# A fitted model's guesses for real and hypothetical materials (not first-principles results)

Formula	Symmetry	Method	Ratio of bulk modulus to shear modulus
monoclinic CaLaCoRuO$_{6}$	P2$_{1}$	ML-r²SCAN+U	2.4
rhombohedral Sr$_{2}$ScCo$_{3}$As$_{4}$	R3m	ML-r2SCAN meta-GGA	1.6
Cu2PdSb6	P-31m	ML-r2SCAN meta-GGA	2.3
monoclinic SrH$_{14}$C$_{13}$NO$_{3}$	P2$_{1}$	ML-r2SCAN meta-GGA	2.3
orthorhombic CaHgTi$_{2}$O$_{6}$	Ama2	ML-r2SCAN meta-GGA	2.3
tetragonal Mn$_{4}$CoIr	P4/mmm	ML-r2SCAN meta-GGA	1.5
monoclinic Al$_{20}$VZn$_{4}$Ag$_{14}$	C2/m	ML-r2SCAN meta-GGA	2.5
tetragonal CaMgIn$_{2}$Ga$_{2}$Se$_{8}$	I4/mmm	ML-r2SCAN meta-GGA	2.3
SrPdAl2Mg	Imm2	ML-r2SCAN meta-GGA	2.3
rhombohedral Sc$_{2}$SnP	R-3m	ML-r2SCAN meta-GGA	1.8
monoclinic YZn$_{2}$ZrAu$_{4}$	P2/m	ML-r2SCAN meta-GGA	4.8
Ba3HfTi3SnAu24	I4/mmm	ML-r2SCAN meta-GGA	4.2